Machine-learning estimates, not calculations

When Fd-3m Mg2GeO4(111) on R-3m RbTmO2(0001) is calculated with surrogate r²SCAN+rVV10, the work of separation W$_{sep}$ is 0.71 J/m².

When ScCl$_{3}$(0001) (R$\bar{3}$) covered by TmIn$_{3}$(111) (Pm$\bar{3}$m) is calculated with surrogate r²SCAN+rVV10 (remark: this method failed a lab check: work of separation), the work of separation W$_{sep}$ is 0.39 J/m².

When OsAl$_{2}$(001) (I4/mmm) covered by Y$_{4}$C$_{5}$(110) (Pbam) is calculated with surrogate r²SCAN+rVV10 (remark: this method failed a lab check: work of separation), the work of separation W$_{sep}$ is 2.22 J/m².

We ran surrogate r²SCAN+rVV10 on NaRhO$_{2}$(10$\bar{1}$4) (R$\bar{3}$m) covered by PtGe$_{2}$(101) (Pnnm) (remark: this method failed a lab check: work of separation) and found that its work of separation W$_{sep}$ is 1.92 J/m².

We ran surrogate r²SCAN+rVV10 on HfO$_{2}$(001) (P4$_{2}$/nmc) covered by ZrS(001) (P4/nmm) (remark: this method failed a lab check: work of separation) and found that its work of separation W$_{sep}$ is 1.82 J/m².

When ZrSi(001) (Cmcm) covered by YAg(111) (Pm$\bar{3}$m) is calculated with surrogate r²SCAN+rVV10, the work of separation W$_{sep}$ is 2.24 J/m².

When Mg$_{2}$PN$_{3}$(100) (Cmc2$_{1}$) covered by Pd$_{2}$Ge(11$\bar{2}$1) (P$\bar{6}$2m) is calculated with surrogate r²SCAN+rVV10 (remark: this method failed a lab check: work of separation), the work of separation W$_{sep}$ is 1.45 J/m².

We ran surrogate r²SCAN+rVV10 on P4/mmm CuAu(101) on Fm-3m BaO(100) (remark: this method failed a lab check: work of separation) and found that its work of separation W$_{sep}$ is 0.76 J/m².

We ran surrogate r²SCAN+rVV10 on TiAl(101) on Si-ended Mo3Si(110) (A15 structure) (remark: this method has passed no lab check, and failed one on pairs that react) and found that its work of separation W$_{sep}$ is 3.56 J/m².

We ran surrogate r²SCAN+rVV10 on Fd-3m Fe3O4(100) on Fm-3m VN(100) and found that its work of separation W$_{sep}$ is 2.88 J/m².

When La$_{2}$O$_{2}$S(0001) (P$\bar{3}$m1) covered by Li$_{2}$S(111) (Fm$\bar{3}$m) is calculated with surrogate r²SCAN+rVV10, the work of separation W$_{sep}$ is 1.32 J/m².

When TiO$_{2}$(100) (P4$_{2}$/mnm) covered by LaNbO$_{4}$(010) (C2/c) is calculated with surrogate r²SCAN+rVV10, the work of separation W$_{sep}$ is 0.58 J/m².

We ran surrogate r²SCAN+rVV10 on NiMnSb(111) (F$\bar{4}$3m) covered by W$_{2}$C(101) (Pbcn) and found that its work of separation W$_{sep}$ is 4.07 J/m².

We ran surrogate r²SCAN+rVV10 on NaI(110) (Fm$\bar{3}$m) covered by Li$_{2}$S(110) (Fm$\bar{3}$m) and found that its work of separation W$_{sep}$ is 0.29 J/m².

We ran surrogate r²SCAN+rVV10 on CaMoO$_{4}$(001) (I4$_{1}$/a) covered by AlGaN$_{2}$(100) (Pmc2$_{1}$) [wurtzite (11-20)] and found that its work of separation W$_{sep}$ is 2.2 J/m².

We ran surrogate r²SCAN+rVV10 on HfMo$_{2}$(111) (Fd$\bar{3}$m) covered by ZrW$_{2}$(111) (Fd$\bar{3}$m) and found that its work of separation W$_{sep}$ is 7.07 J/m².

We ran surrogate r²SCAN+rVV10 on SrZnF$_{4}$(001) (I4$_{1}$/a) covered by LiF(100) (Fm$\bar{3}$m) and found that its work of separation W$_{sep}$ is 0.56 J/m².

We ran surrogate r²SCAN+rVV10 on CdO(100) (Fm$\bar{3}$m) covered by Ar(100) (Fm$\bar{3}$m) and found that its work of separation W$_{sep}$ is 0.17 J/m².

We ran surrogate r²SCAN+rVV10 on BaSnO$_{3}$(110) (Pm$\bar{3}$m) covered by TbHg(110) (Pm$\bar{3}$m) (remark: this method failed a lab check: work of separation) and found that its work of separation W$_{sep}$ is 2.64 J/m².

We ran surrogate r²SCAN+rVV10 on Pm-3m MgAu(111) on I4/mmm MoSi2(110) and found that its work of separation W$_{sep}$ is 2.52 J/m².

When Pm-3m YB6(111) on P6/mmm SrAg5(0001) is calculated with surrogate r²SCAN+rVV10, the work of separation W$_{sep}$ is 1.61 J/m².

When Cu$_{3}$NbS$_{4}$(100) (P$\bar{4}$3m) covered by ZrGe$_{2}$(010) (Cmcm) is calculated with surrogate r²SCAN+rVV10 (remark: this method failed a lab check: work of separation), the work of separation W$_{sep}$ is 1.5 J/m².

We ran surrogate r²SCAN+rVV10 on GaN(111)A (F$\bar{4}$3m) covered by Ge$_{4}$As$_{2}$Te$_{7}$(0001) (R$\bar{3}$m) and found that its work of separation W$_{sep}$ is 1.17 J/m².

When CoAl(110)/anti-CdI2-structured Ta$_{2}$C(01$\bar{1}$1) is calculated with surrogate r²SCAN+rVV10 (remark: this method has passed no lab check, and failed one on pairs that react), the work of separation W$_{sep}$ is 3.77 J/m².

We ran surrogate r²SCAN+rVV10 on P41212 Ti5Si4(101) on Cmce P(010) (remark: this method failed a lab check: work of separation) and found that its work of separation W$_{sep}$ is 1.99 J/m².

When CaO(100) (Fm$\bar{3}$m) covered by Tl(10$\bar{1}$1) (P6$_{3}$/mmc) is calculated with surrogate r²SCAN+rVV10 (remark: this method failed a lab check: work of separation), the work of separation W$_{sep}$ is 0.51 J/m².

We ran surrogate r²SCAN+rVV10 on Pnma LaAsTe(101) on Ibam SiSe2(010) and found that its work of separation W$_{sep}$ is 0.27 J/m².

We ran surrogate r²SCAN+rVV10 on TiO$_{2}$(101) (P4$_{2}$/mnm) covered by Re(0001) (P6$_{3}$/mmc) (remark: this method failed a lab check: work of separation) and found that its work of separation W$_{sep}$ is 1.91 J/m².

We ran surrogate r²SCAN+rVV10 on Pnma Cr3C(001) on I-42d CuGaSe2(101) (remark: this method failed a lab check: work of separation) and found that its work of separation W$_{sep}$ is 2.8 J/m².

We ran surrogate r²SCAN+rVV10 on K(111) (Im$\bar{3}$m) covered by W(100) (Im$\bar{3}$m) and found that its work of separation W$_{sep}$ is 0.98 J/m².

When Fd-3m YPt2(110) on Pnma GdScO3(100) is calculated with surrogate r²SCAN+rVV10 (remark: this method failed a lab check: work of separation), the work of separation W$_{sep}$ is 2.06 J/m².

When LaGa$_{2}$(10$\bar{1}$1) (P6/mmm) covered by YGe$_{3}$(001) (Cmcm) is calculated with surrogate r²SCAN+rVV10, the work of separation W$_{sep}$ is 1.7 J/m².